Estimated by a model fitted to DFT

- diamond cubic Si (Fd-3m), Na interstitial defect complexed with interstitial Si: surrogate HSE06 hybrid DFT (remark: shallow levels aren't counted) ε(+/0) − Ev 0.64 eV